## AgPtNa (I-43d)
ML-r2SCAN+rVV10 results
elastic shear modulus: 31.4 GPa

## amorphous Pd93Si7 oxide
ML-DFT (r2SCAN) results
remark: a learned potential made the glass
static dielectric constant: 15.2

## PtAg₂Cu₂C₄ (Pnma)
ML-DFT (r2SCAN) results
predicted energy band gap: 0.00 eV

## Sc₃PrBa₂O₁₂ (Cc)
ML-DFT (r2SCAN) results
elastic shear modulus: 47.6 GPa